Estimates, from a fitted model

For each compound: ML-estimated band gap energy [electron-volts]; ML-estimated Young's modulus [gigapascals]; ML-estimated thermal conductivity κ [W/(m K)]; ML-estimated formation enthalpy [eV per atom]
Zn0.75Ba0.25SnF6 = 6.47, 52, 2.30, -2.9
Mn9BeAs3S12Cl5 = 2.39, 48, 1.37, -0.9
Sr0.4Ba0.6Rb6O4 = 2.62, 31, 0.84, -1.5
V3Bi0.7Y0.3Pb3O12 = 2.62, 68, 1.11, -2.0
As0.2Ga0.86In0.14P0.8 = 2.11, 120, 10.3, -0.47
NbO0.89N0.98Br0.02 = 2.09, 310, 7.6, -1.9
LiLaPbSe3 = 1.51, 58, 0.72, -1.4
CsTl1.25Rb0.75BO3 = 3.18, 27, 0.76, -1.8
Sr0.8Ba1.2CaMoO6 = 2.76, 140, 1.76, -2.9
K2CaP2S6 (Pna21, orthorhombic) = 3.73, 29, 1.19, -1.2
LaTbS3 = 2.19, 90, 1.45, -2.4
Fe0.9Ni0.1Si2 (Cmce, orthorhombic) = 0.61, 280, 10.9, -0.34
CuAl0.9Ga0.1Te2 = 1.95, 62, 4.10, -0.45
EuP2BiO8 = 2.93, 120, 2.93, -2.7
TlRb0.6Cu1.4Se2 = 0.73, 36, 1.57, -0.48
Pb3S8 = 1.53, 38, 1.22, -0.30